1. Nb₂O₅(111) covered by K(110): ML-r2SCAN+rVV10 (remark: this method failed a lab check) separation work 1.09 J/m²
2. CuHg₂InS₄ (Pmn2₁), Ni_{Cu}: ML-r2SCAN with HSE06 band edges (remark: further charges may be stable) (+/0) CTL above the VBM 0.62 eV
3. CoAgGe (Cmcm): ML-DFT-r2SCAN shear modulus of elasticity 44.3 GPa
4. Ce₂InPdF (P4/mbm), neutral V_{Ce}, Ce-rich limit: ML-DFT-r2SCAN energy of formation 2.89 eV
5. C₁₅H₁₀O₆Zn(11-1) surface (P2/c): ML-r2SCAN+rVV10 ionization energy 6.07 eV
6. amorphous As24Se69Te7: ML-r2SCAN+rVV10 (remark: a learned potential made the glass) Young's modulus E 13.9 GPa
7. TiFeCoSn4Ir (Imm2): ML-DFT-r2SCAN predicted band gap 0.00 eV
8. CsRhS₂ (R-3m): ML-r2SCAN+rVV10 predicted band gap 1.21 eV
9. amorphous Hf78Lu22 oxynitride with 50% N: ML-DFT-r2SCAN (remark: a learned potential made the glass) ε(0) 23.3
10. Ca₂PtInO₆ (P2₁/c): ML-DFT-r2SCAN bulk modulus B_0 161 GPa
11. Sr₆Mn₂₃Bi(311) surface (Fm-3m): ML-DFT-r2SCAN surface energy γ 0.93 J/m²
12. Ba2ThS4 (Pbam), (211) surface: ML-r2SCAN+rVV10 ionization energy 4.57 eV